Estimates, from a fitted model

compound | ML-estimated optical refractive index
CoBi₆Se₀.₆S₁.₄O₁₆, 2.14
Ho0.73Dy0.27FeO3, 2.32
Rb₂CuCl₄(Ag₂O)₂, 1.93
Rb₄SiO₄, 1.61
Li₂CsGaF₆, 1.41
Na₂Co₂Mo₄O₁₅, 1.95
Ge₀.₅₄Sn₀.₄₆S, 3.39
TiSnSe4, 3.76
Li₃MgC₂BrO₆, 1.57
Mn0.9702Si0.0098Fe0.01Sn0.97Sc0.04B2O6, 1.83
Sm₀.₃Gd₀.₇ClO, 1.99
SbP, 4.69
Br₅Cs₂FeO₁₅, 1.80
LiLu₀.₉₉Tm₀.₀₁F₄, 1.47
CH4CoCl3, 1.69
Sc₂Ta₃N₇, 3.54
La₃Fe₅O₁₂ garnet, 2.22
LuGa₃Pb₂O₈, 2.05
LaIn₂BrO₄, 2.06
Zn₃Se₂Te, 2.56
Rb₆Hf₂TeF₁₈, 1.44
Ni3SiO2(PO4)2, 1.75
Gd₂GeO₄, 2.07
LaBe₂B₅S₁₁, 2.35